## Pa-3 ZnSe2(100) on R-3m RbDyO2(10-11)
ML-r2SCAN+rVV10 with HSE06 band edges results
remark: 4f levels left out
VBM of ZnSe₂ relative to RbDyO₂: 1.35 eV

## BaO₈Si₂Sr₃ (No. 62)
ML-r2SCAN meta-GGA results
estimated band-gap energy: 5.65 eV

## CaZr₀.₇₅Ti₀.₂₅O₃/SrSnO₃ interface on a (001) PrScO₃ substrate
an ML model of a dielectric-dependent hybrid + SOC results
remark: this method failed a lab check
CBM of SrSnO₃ relative to CaZr₀.₇₅Ti₀.₂₅O₃: -0.94 eV

## Cu2Ga (I4/mcm), (332) surface
ML-r2SCAN meta-GGA results
surface energy per unit area: 1.20 J/m2

## Ba₀.₅Sr₀.₅Hf₀.₂₅Sn₀.₇₅O₃/BaZrO₃ interface on a (001) LaScO₃ substrate
an ML model of a dielectric-dependent hybrid + SOC results
remark: this method failed a lab check
CBM of BaZrO₃ relative to Ba₀.₅Sr₀.₅Hf₀.₂₅Sn₀.₇₅O₃: 0.45 eV

## Ba₉Cd₃O₂₀Zr₄ (No. 15), N_O defect
ML-HSE06 hybrid DFT results
remark: further charges may be stable
(+1/0) charge transition level above the VBM: 0.96 eV

## As₂BeSn (No. 122), S_As defect
ML-HSE06 hybrid DFT results
remark: further charges may be stable
(+1/0) charge transition level above the VBM: 0.85 eV

## CuO₆SeTbZr (No. 71), for T = 300 K
ML-r2SCAN+U results
lattice contribution to thermal conductivity in the isotopically pure limit: 2.92 W m-1 K-1

## LuNbO₄ (No. 15), Ti_Nb defect
an ML model of the study of a defect (r2SCAN, against HSE06's band edges, with one trapped carrier's self-interaction removed) results
remark: further charges may be stable
defect formation energy at mid-gap under the most favorable growth conditions: -0.51 eV

## ClH₁₃Hg₁₆O₂S (No. 2)
ML-r2SCAN+rVV10 results
effective mass of electrons: 0.40 m_e

## rhombohedral PdCoO₂ (0001)/trigonal MgI₂ (0001) junction
ML-r2SCAN+rVV10 results
remark: this method failed a lab check
interface separation energy: 0.92 J/m2

## InSb/In₀.₆₂₅Al₀.₃₇₅As₀.₁₂₅Sb₀.₈₇₅ interface on a (001) InSb substrate
ML-HSE06 + SOC results
remark: this method failed a lab check
CBM of In₀.₆₂₅Al₀.₃₇₅As₀.₁₂₅Sb₀.₈₇₅ relative to InSb: 0.22 eV

## MgO₅Ti₂ (No. 36)
ML-r2SCAN meta-GGA results
remark: without LO-TO splitting
ω_max(Γ): 816 1/cm

## melt-quenched amorphous Fe₀.₆₄Ta₀.₂₂Ga₀.₀₇C₀.₀₇
ML-r2SCAN meta-GGA results
remark: a learned potential made the glass; the modulus is about 15% above a fully relaxed glass's
elastic modulus: 149 GPa

## Br₁₀Cu₃Na₄ (No. 139)
ML-r2SCAN+rVV10 results
estimated band-gap energy: 0.00 eV

## LaYAlSi2Ge2As3 (Pm)
ML-r2SCAN meta-GGA results
bulk modulus K: 75 GPa

## Si₀.₆₈₇₅Ge₀.₂₈₁₂₅Sn₀.₀₃₁₂₅/In₀.₁₈₇₅Al₀.₀₆₂₅Ga₀.₇₅As₀.₈₁₂₅P₀.₁₈₇₅ interface on a (001) Si₀.₃₇₅Ge₀.₆₂₅ substrate
ML-HSE06 + SOC results
remark: this method failed a lab check
VBM of Si₀.₆₈₇₅Ge₀.₂₈₁₂₅Sn₀.₀₃₁₂₅ relative to In₀.₁₈₇₅Al₀.₀₆₂₅Ga₀.₇₅As₀.₈₁₂₅P₀.₁₈₇₅: 0.04 eV

## Mo₃Zn (No. 139), (114)-oriented surface
ML-RPBE results
Ead of H using RPBE: -0.76 eV

## glassy Si₀.₂₃S₀.₇₇
ML-r2SCAN+D3 results
remark: a learned potential made the glass
E_form: -0.43 eV/atom

## Nd2OF3 (C2/m)
ML-r2SCAN+rVV10 results
average LTC at room temperature excluding isotope scattering, from r2SCAN Boltzmann transport calculations: 4.9 W m-1 K-1

## beta-NaFeO2-type MgN₂Sn, Sb_Sn defect
an ML model of the study of a defect (r2SCAN+rVV10, against HSE06's band edges, with one trapped carrier's self-interaction removed) results
remark: further charges may be stable
defect formation energy at mid-gap under the most favorable growth conditions: 0.09 eV

## Ag₈Ge₇P₂₄Si₈W (No. 8)
ML-r2SCAN meta-GGA results
heat of formation: -0.06 eV/atom

## tetragonal In (001)/cubic Ar (111) junction, lattice match 4
ML-r2SCAN+rVV10 results
remark: this method failed a lab check
interface separation energy: 0.12 J/m2

## BCa₂FP₂ (No. 62), (210)-oriented surface
ML-r2SCAN meta-GGA results
surface energy per unit area: 0.56 J/m2